Estimates, from a fitted model

# ML-estimated bandgap [electron volts]; ML-estimated melting point T_m [kelvin]; ML-estimated enthalpy of formation [eV/atom]; ML-estimated bulk modulus B [GPa]
Zn1.5Mg1.5As2: 1.3 1400 -0.53 57
K3Nd3P4Se16: 2.2 1100 -1.08 24.3
Na5AuSe11.28S0.72: 1.6 660 -0.57 22.0
Cs0.08Rb0.92Cl: 8.2 940 -2.24 16.6
LiGa2CuSe4: 2.1 1200 -0.81 56
Ca1.98Ba0.02Y2Cu5O10: 1.4 1700 -2.16 115
Na0.61K0.39AsSe2: 1.9 690 -0.62 18.1
Ce3AgGeS7 [#173]: 2.3 1600 -1.72 66
WSe1.7Te0.3: 1.5 1600 -0.54 50
Ba3Ag2Ge2Se8 [I-43d]: 1.9 1200 -1.17 37.4
Cu2Zn0.89Cd0.11SnS4: 1.5 1300 -0.59 70
ErSeI: 2.9 1600 -1.89 24.1
GdCl1.2Br1.8: 4.8 880 -2.36 30.2
MoOSe: 1.4 1600 -1.35 68
CaLa2O4: 5.2 2300 -3.57 100
MgZn4O0.1Se4.9: 2.8 1600 -0.99 62